{"formula": "La₅Ta₂Fe₂PRu₅", "sg": "I-42m, tetragonal", "xc": "ML-DFT-r2SCAN", "cohesive energy (E_coh) [eV atom⁻¹]": 5.7}
{"formula": "ZrSrBaS₄", "sg": "P-1, triclinic", "xc": "ML-r2SCAN+rVV10", "cohesive energy (E_coh) [eV atom⁻¹]": 5.4}
{"formula": "Sn₂CoZr₆", "sg": "P2₁, monoclinic", "xc": "ML-DFT-r2SCAN", "cohesive energy (E_coh) [eV atom⁻¹]": 5.5}
{"formula": "InSc₈Te₄O₃", "sg": "R-3m, rhombohedral", "xc": "ML-r2SCAN+rVV10", "cohesive energy (E_coh) [eV atom⁻¹]": 5.3}
{"formula": "Zn₂Pd₃In₂", "sg": "R-3m, rhombohedral", "xc": "ML-DFT-r2SCAN", "cohesive energy (E_coh) [eV atom⁻¹]": 3.3}
{"formula": "LiTcSn4", "sg": "I4/mcm", "xc": "ML-r2SCAN+rVV10", "cohesive energy (E_coh) [eV atom⁻¹]": 3.8}
{"formula": "Y₄CAsS₂", "sg": "P2/m, monoclinic", "xc": "ML-DFT-r2SCAN", "cohesive energy (E_coh) [eV atom⁻¹]": 5.9}
{"formula": "SnTl₆Te₇H₂O₇", "sg": "P3₂21, trigonal", "xc": "ML-r2SCAN+rVV10", "cohesive energy (E_coh) [eV atom⁻¹]": 3.4}
{"formula": "YRhPt", "sg": "Imma", "xc": "ML-DFT-r2SCAN", "cohesive energy (E_coh) [eV atom⁻¹]": 6.1}
{"formula": "TaZnS₄", "sg": "P2/m, monoclinic", "xc": "ML-r2SCAN+rVV10", "cohesive energy (E_coh) [eV atom⁻¹]": 4.5}
{"formula": "U₃BaLi₄O₁₂", "sg": "R-3m, rhombohedral", "xc": "ML-DFT-r2SCAN", "cohesive energy (E_coh) [eV atom⁻¹]": 6.0}
{"formula": "CNi₂Au₄", "sg": "R-3m, rhombohedral", "xc": "ML-DFT-r2SCAN", "cohesive energy (E_coh) [eV atom⁻¹]": 4.2}